Surrogate-model predictions

Crystal	Theory	Remark	Result
Na2PtO2(010)/CdTe(100)	surrogate r²SCAN+rVV10	-	work per unit area to separate the interface into two free surfaces 0.69 J m⁻²
Nb2AlC(0001)/MgBr2(0001)	surrogate r²SCAN+rVV10	this method failed a lab check: work of separation	work per unit area to separate the interface into two free surfaces 0.32 J m⁻²
PdCu3(100)/ZrIr3(100)	surrogate r²SCAN+rVV10	-	work per unit area to separate the interface into two free surfaces 4.19 J m⁻²
Au(100)/Co3O4(100)	surrogate r²SCAN+rVV10	this method failed a lab check: work of separation	work per unit area to separate the interface into two free surfaces 1.63 J m⁻²
Mo2C(010)/YAg(110)	surrogate r²SCAN+rVV10	-	work per unit area to separate the interface into two free surfaces 3.6 J m⁻²
R-3m MoB2(10-14) on Pm-3m LiTl(110)	surrogate r²SCAN+rVV10	-	work per unit area to separate the interface into two free surfaces 1.93 J m⁻²
Fm-3m Pt(100) on I4/mcm Hf2Ge(211)	surrogate r²SCAN+rVV10	-	work per unit area to separate the interface into two free surfaces 5.65 J m⁻²
Im-3m Cs(100) on P-3m1 Zr5Te6(10-11)	surrogate r²SCAN+rVV10	-	work per unit area to separate the interface into two free surfaces 0.75 J m⁻²
Hf(0001) in contact with SnO2(110)	surrogate r²SCAN+rVV10	this method failed a lab check: a work of adhesion's change between two substrates	reversible work per unit area to separate the interface into two free surfaces 4.69 J m⁻²
NbRh3(111)/RbHoSe2(10-14)	surrogate r²SCAN+rVV10	this method failed a lab check: work of separation	work per unit area to separate the interface into two free surfaces 1.5 J m⁻²
Ti(10-10)/Cd2GeAs4(100)	surrogate r²SCAN+rVV10	this method failed a lab check: work of separation	work per unit area to separate the interface into two free surfaces 3.37 J m⁻²
Cu(110)/BiGaO3(001)	surrogate r²SCAN+rVV10	this method failed a lab check: work of separation	work per unit area to separate the interface into two free surfaces 1.14 J m⁻²
Pt2Si(101)/SrO2(001)	surrogate r²SCAN+rVV10	this method failed a lab check: work of separation	work per unit area to separate the interface into two free surfaces 0.74 J m⁻²
Pt(111)/LaCuOSe(101)	surrogate r²SCAN+rVV10	this method failed a lab check: work of separation	work per unit area to separate the interface into two free surfaces 1.66 J m⁻²
TaSi2(10-11)/LaH2(111)	surrogate r²SCAN+rVV10	-	work per unit area to separate the interface into two free surfaces 2.15 J m⁻²
Li(110)/ScAlO3(100)	surrogate r²SCAN+rVV10	this method failed a lab check: work of separation	work per unit area to separate the interface into two free surfaces 1.75 J m⁻²